Machine-learning estimates, not calculations

estimated DFT-HSE06 gives Ag_Hf-Ba_Hf in monoclinic HfO2 a binding energy (positive if they attract) (Ag_Hf(-1) + Ba_Hf(-2) → Ag_Hf–Ba_Hf(-3)) of 0.99 eV.

surrogate DFT-HSE06 predicts that interstitial Cl next to interstitial N in 4H-SiC (P63mc) has a binding energy (positive if they attract) (between neutral defects) of 3.32 eV.

estimated DFT-HSE06 predicts that interstitial H next to interstitial H in rutile GeO2 (P42/mnm) (remark: shallow levels aren't counted) has a transition level above valence band (+2/0) of 3.52 eV.

ML-DFT-HSE06 gives F_i-O_i in diamond (C) (remark: shallow levels aren't counted) a transition level above valence band (-1/-3) of 5.11 eV.